Estimated by a model fitted to DFT

## rhombohedral LaAlO3, interstitial Cr atom adjacent to a single Ca atom replacing Al
surrogate HSE06 results
remark: shallow levels aren't counted
ε(+2/+1) − E_V: 2.03 eV

## sinoite (Si2N2O), nearest-neighbour configuration of Al on the Si sublattice and an interstitial K atom
ML-HSE06 results
remark: shallow levels aren't counted
transition level above valence band (0/-2): 5.98 eV

## ceria (CeO2), Ta on Ce's site next to Zn on Ce's site
ML-estimated HSE06 results
remark: shallow levels aren't counted
+3/+2 level, VBM-referenced: 0.36 eV

## alpha-Al2O3, S on O's site next to Zn on Al's site
estimated HSE06 results
remark: shallow levels aren't counted
transition level above valence band (+3/+1): 1.39 eV

## zinc-blende InP, single Cl atom replacing P adjacent to F substituting for P
estimated HSE06 results
remark: shallow levels aren't counted
+1/0 charge-state transition energy above the VBM: 1.24 eV

## zinc-blende ZnSe, Mo_Zn-Si_Zn complex
ML-HSE06 results
remark: shallow levels aren't counted
energy of the +2/+1 transition above the valence band top: 1.68 eV

## bixbyite In2O3, Zn_In substitutional defect immediately neighbouring substitutional B on the In site
ML-predicted HSE06 results
remark: shallow levels aren't counted
ε(+2/+1) − E_V: 0.36 eV

## ZB GaAs, H interstitial directly beside the Ti-on-Ga substitution
ML-HSE06 results
remark: shallow levels aren't counted
transition level above valence band (0/-1): 1.25 eV

## 4H-SiC, substitutional Be on the Si sublattice next to substitutional Se on the C sublattice
surrogate HSE06 results
remark: shallow levels aren't counted
thermodynamic +1/0 level above the valence band: 0.05 eV

## ferroelectric orthorhombic HfO2, extra Co atom between lattice sites paired with Mg on the Hf sublattice at nearest-neighbour distance
ML-predicted HSE06 results
remark: shallow levels aren't counted
energy of the -2/-3 transition above the valence band top: 5.43 eV

## wurtzite GaN, nearest-neighbour pair of the Fe_Ga substitutional defect and Lu substituting for Ga
ML-predicted HSE06 results
remark: shallow levels aren't counted
transition level for 0/-1 relative to the VBM: 2.69 eV

## germanium, extra Na atom between lattice sites and the Mn interstitial side by side
estimated HSE06 results
remark: shallow levels aren't counted
transition level above valence band (+1/0): 0.73 eV

## wurtzite AlN, one Li atom in place of a host Al atom and the Ag_Al substitutional defect on neighbouring sites
estimated HSE06 results
remark: shallow levels aren't counted
energy of the -2/-3 transition above the valence band top: 2.38 eV

## rutile GeO2 in P42/mnm, C interstitial in the first coordination shell of the Ca-on-Ge substitution
ML-HSE06 results
remark: shallow levels aren't counted
transition level above valence band (+2/0): 2.34 eV

## α-quartz SiO2 in P3221, Te in place of one O atom paired with a F interstitial
estimated HSE06 results
remark: shallow levels aren't counted
thermodynamic charge transition level (+3/+2) from the valence band: 0.16 eV

## diamond cubic Si in Fd-3m, Si interstitial as a nearest neighbour of Mn substituting for Si
ML-predicted HSE06 results
remark: shallow levels aren't counted
E(+1/-1) − E_VBM: 0.93 eV

## bixbyite Sc2O3, F at a site normally held by O and C at a site normally held by O side by side
ML-HSE06 results
remark: shallow levels aren't counted
transition level for 0/-1 relative to the VBM: 3.08 eV

## monoclinic ZrO2, Ti occupying one Zr site next to one Na atom in place of a host Zr atom
surrogate HSE06 results
remark: shallow levels aren't counted
transition level above valence band (+1/-1): 0.67 eV

## BN in F-43m, Si_B-F_i pair
ML-estimated HSE06 results
remark: shallow levels aren't counted
ε(+1/0) − E_V: 0.45 eV

## CuAu-I ordered InGaAs2 in P-4m2, single Sn atom replacing In and O at a site normally held by As on neighbouring sites, an ordered alloy
ML-estimated HSE06 results
remark: shallow levels aren't counted
energy of the +2/0 transition above the valence band top: 0.31 eV

## β-Si3N4, Te_N substitutional defect adjacent to a single In atom replacing Si
surrogate HSE06 results
remark: shallow levels aren't counted
(+2/+1) level measured from the valence band maximum: 0.59 eV

## tetragonal SrTiO3, As on the Sr site paired with a P atom occupying a Sr site
ML-estimated HSE06 results
remark: shallow levels aren't counted
transition level above valence band (+2/0): 2.72 eV

## diamond, N on C's site next to interstitial Ni
estimated HSE06 results
remark: shallow levels aren't counted
transition level above valence band (-1/-2): 5.28 eV

## zincblende GaP, Ga vacancy defect next to vanadium in an interstitial position
ML-predicted HSE06 results
remark: shallow levels aren't counted
transition level above valence band (0/-1): 0.71 eV

## hexagonal La2O3, Zn on the La site beside Ba in place of one La atom
ML-estimated HSE06 results
remark: shallow levels aren't counted
position of the +1/0 level above the VBM: 0.7 eV

## wurtzite BeO, complex of an indium atom occupying a beryllium site and a cobalt interstitial
surrogate HSE06 results
remark: shallow levels aren't counted
ε(+3/+2) − E_V: 2.87 eV

## sphalerite ZnTe, empty Zn lattice site in the first coordination shell of a single Sb atom replacing Zn
surrogate HSE06 results
remark: shallow levels aren't counted
thermodynamic charge transition level (0/-1) from the valence band: 0.2 eV

## zinc-blende AlAs, W occupying one Al site with one Co atom in an interstitial position as its nearest neighbour
estimated HSE06 results
remark: shallow levels aren't counted
ε(0/-1) − E_V: 2.05 eV

## zircon-type HfSiO4, Ti occupying one Hf site in the first coordination shell of the Sn_Si substitutional defect
ML-estimated HSE06 results
remark: shallow levels aren't counted
transition level for -1/-3 relative to the VBM: 5.95 eV

## HfZrO4 in Pc, Zn on Hf's site next to interstitial Cr, an ordered alloy
estimated HSE06 results
remark: shallow levels aren't counted
ε(+2/+1) above the valence band maximum: 1.55 eV

## bixbyite Y2O3, K interstitial in the first coordination shell of one Ga atom in place of a host Y atom
ML-predicted HSE06 results
remark: shallow levels aren't counted
ε(+1/-1) − E_V: 4.69 eV